Estimates for ideal, clean interfaces

1. CoPt(101)/calcium telluride (100) stack: ML-predicted r2SCAN+rVV10 (remark: this method failed a lab check: work of separation) separation work 1.4 J/m^2
2. hexagonal cobalt(10-10)/neodymium diselenide (10-2) stack: ML-predicted r2SCAN+rVV10 (remark: this method failed a lab check: work of separation) separation work 2.08 J/m^2
3. LiPb(10-11)/cobalt triantimonide (110) stack: ML-predicted r2SCAN+rVV10 (remark: this method failed a lab check: work of separation) separation work 1.41 J/m^2
4. Fm-3m Ag(111) on R-3m LiRhO2(10-14): ML-predicted r2SCAN+rVV10 (remark: this method failed a lab check: work of separation) separation work 1.42 J/m^2
5. MnIr(110)/potassium auride oxide (110) stack: ML-predicted r2SCAN+rVV10 (remark: this method failed a lab check: work of separation) separation work 0.63 J/m^2
6. P4/mbm Mo3B2(201) on Fm-3m Au(100): ML-predicted r2SCAN+rVV10 separation work 3.15 J/m^2
7. sodium bromide (100)/SrBi$_2$O$_4$(100) stack: ML-predicted r2SCAN+rVV10 separation work 0.28 J/m^2
8. Cu$_6$Sn$_5$(110)/TmAu(111) stack: ML-predicted r2SCAN+rVV10 separation work 2.48 J/m^2
9. strontium(10-10)/tetragonal hafnium oxide (101) stack: ML-predicted r2SCAN+rVV10 (remark: this method failed a lab check: work of separation) separation work 1.02 J/m^2
10. magnesium telluride (10-10)/magnesium bromide (0001) stack: ML-predicted r2SCAN+rVV10 separation work 0.14 J/m^2
11. Fm-3m Ca(111) on C2/m MgV2O6(001): ML-predicted r2SCAN+rVV10 (remark: this method failed a lab check: work of separation) separation work 2.5 J/m^2
12. Fm-3m Pd(110) on Pmn21 Cu2CdSiS4(110): ML-predicted r2SCAN+rVV10 (remark: this method failed a lab check: work of separation) separation work 1.62 J/m^2
13. lead sulfide (100)/sodium fluoride (100) stack: ML-predicted r2SCAN+rVV10 separation work 0.29 J/m^2
14. LiTl(110)/NdGa$_2$(10-11) stack: ML-predicted r2SCAN+rVV10 separation work 1.48 J/m^2
15. PtSn$_2$(110)/Ti$_2$GaN(10-11) stack: ML-predicted r2SCAN+rVV10 separation work 2.01 J/m^2
16. TiRe(110)/TaNi$_2$(110) stack: ML-predicted r2SCAN+rVV10 separation work 5.22 J/m^2
17. Ru$_4$Si$_3$(001)/magnesium selenide (100) stack: ML-predicted r2SCAN+rVV10 (remark: this method failed a lab check: work of separation) separation work 1.12 J/m^2
18. copper dialuminide (101)/calcium hydride (011) stack: ML-predicted r2SCAN+rVV10 (remark: this method failed a lab check: work of separation) separation work 1.35 J/m^2
19. niobium-tin(100)/ferroelectric orthorhombic zirconia(100) stack: ML-predicted r2SCAN+rVV10 (remark: this method failed a lab check: work of separation) separation work 2.43 J/m^2
20. tantalum digermanide (10-10)/ScNi$_2$(110) stack: ML-predicted r2SCAN+rVV10 separation work 4.13 J/m^2
21. Ti$_3$B$_4$(001)/ditantalum nitride (0001) stack: ML-predicted r2SCAN+rVV10 separation work 4.16 J/m^2
22. Hf$_5$Ge$_3$(10-10)/HfW$_2$(100) stack: ML-predicted r2SCAN+rVV10 separation work 4.47 J/m^2
23. Hf$_2$Te(001)/silver(100) stack: ML-predicted r2SCAN+rVV10 separation work 1.42 J/m^2
24. R-3 Pd20Te7(01-12) on Pnma TiB(101): ML-predicted r2SCAN+rVV10 separation work 4.14 J/m^2